ML estimates for materials that may not exist (not simulated directly).

We ran ML-r²SCAN on Ba7Co3O2 (barium cobalt oxide) (R-3m) and found that its bulk modulus is 22.0 GPa. We ran ML-r²SCAN on HoRhZn3 intermetallic (Cmmm) and found that its bulk modulus is 104 GPa. When Ba2Sr3La4In6Ag6 (C2/m) is calculated with ML-PBEsol, the bulk modulus is 39.7 GPa. When EuLaPd6B (europium lanthanum palladium boride) (Cmme) is calculated with ML-r²SCAN, the bulk modulus is 120 GPa. When HfScZn intermetallic (Pnma) is calculated with ML-PBEsol, the bulk modulus is 93 GPa. When Cu2ZnB2O6 (P21/c) is calculated with ML-r2SCAN+rVV10, the bulk modulus is 98 GPa. We ran ML-r2SCAN+rVV10 on Ca2InBi4 (P-4m2) and found that its bulk modulus is 40.0 GPa. When Ti2Cu3Ni12Sb5 (titanium copper nickel antimonide) (P2/m) is calculated with ML-PBEsol, the bulk modulus is 166 GPa. We ran ML-PBEsol on NaTi3Ga5O7 (sodium titanium gallium oxide) (P-31m) and found that its bulk modulus is 92 GPa. We ran ML-r²SCAN on TaCaWRu intermetallic (F-43m) and found that its bulk modulus is 145 GPa. We ran ML-r2SCAN+U on Mg5NF11 (P1) and found that its bulk modulus is 71 GPa. When Ga8CrV7O24 (gallium chromium vanadium oxide) (P-3m1) is calculated with ML-r2SCAN+U+rVV10, the bulk modulus is 217 GPa. We ran ML-r2SCAN+U on Ga3VO6 (gallium vanadium oxide) (P-1) and found that its bulk modulus is 188 GPa. When V4C2SbSe (P-6m2) is calculated with ML-r²SCAN, the bulk modulus is 152 GPa. When ScTa3Cu3SiO14 (P-1) is calculated with ML-r²SCAN, the bulk modulus is 182 GPa. When Ni4Al3Ge (nickel aluminum germanide) (P4/mmm) is calculated with ML-r2SCAN+rVV10, the bulk modulus is 180 GPa. When Sr3MgRu2O9 (strontium magnesium ruthenium oxide) (P6_3/mmc) is calculated with ML-r²SCAN, the bulk modulus is 130 GPa. When Ba2Ga4CuAg2Au5 (P2/m) is calculated with ML-r²SCAN, the bulk modulus is 75 GPa. We ran ML-r2SCAN+rVV10 on Pt3CTe (Pc) and found that its bulk modulus is 133 GPa. We ran ML-r2SCAN+rVV10 on K12Ba3Tb12Ni2Br38 (C2) and found that its bulk modulus is 19.4 GPa. We ran ML-r²SCAN on PbTi3Al6 intermetallic (P-1) and found that its bulk modulus is 100 GPa. We ran ML-r²SCAN on CoNi6Rh2 intermetallic (C2/m) and found that its bulk modulus is 221 GPa. We ran ML-r²SCAN on MnScTi2N4 (manganese scandium titanium nitride) (P4/mmm) and found that its bulk modulus is 241 GPa. We ran ML-r2SCAN+rVV10 on Sn2TeI2 (R-3m) and found that its bulk modulus is 20.4 GPa.